Estimates for ideal, clean interfaces

Compound & Theory & Remark & Result \\
\hline
tetragonal CaHCl(001) on top of rhombohedral La4Ti3O12(10-14) & ML-estimated r2SCAN+rVV10 & - & work of interfacial separation 0.61 J/m2 \\
P63/mmc NbSe2(0001) on Cmcm Zr3AlN(001) & ML-estimated r2SCAN+rVV10 & - & work of interfacial separation 2.55 J/m2 \\
hexagonal Ti(0001) on top of monoclinic Zn2V2O7(021) & ML-estimated r2SCAN+rVV10 & this method failed a lab check: work of separation & work of interfacial separation 4.28 J/m2 \\
hexagonal VB2(10-12) on top of orthorhombic SrSn(001) & ML-estimated r2SCAN+rVV10 & - & work of interfacial separation 2.28 J/m2 \\
fcc Ac(100) on top of cubic RbBr(110) & ML-estimated r2SCAN+rVV10 & this method failed a lab check: work of separation & work of interfacial separation 0.38 J/m2 \\
Fe(110) on top of IrO2(110) & ML-estimated r2SCAN+rVV10 & this method has passed no lab check, and failed one on pairs that react & work of separation (WoS) 3.66 J/m2 \\
Fm-3m KI(100) on Pnma GeSe(001) & ML-estimated r2SCAN+rVV10 & - & work of interfacial separation 0.21 J/m2 \\
cubic LaMg2(111) on top of cubic RuAl(100) & ML-estimated r2SCAN+rVV10 & - & work of interfacial separation 4.17 J/m2 \\
Pmn21 Cu2MgSiSe4(110) on I41/amd TbVO4(110) & ML-estimated r2SCAN+rVV10 & - & work of interfacial separation 0.72 J/m2 \\
MoSi2-type TaNi2(110) on top of α-Ti3AlC2(0001) & ML-estimated r2SCAN+rVV10 & - & work of interfacial separation 4.6 J/m2 \\
cubic NbRuSb(100) on top of cubic InP(100) & ML-estimated r2SCAN+rVV10 & - & work of interfacial separation 2.58 J/m2 \\
monoclinic Ni3Sn4(100) on top of hexagonal TiB2(0001) & ML-estimated r2SCAN+rVV10 & - & work of interfacial separation 4.03 J/m2 \\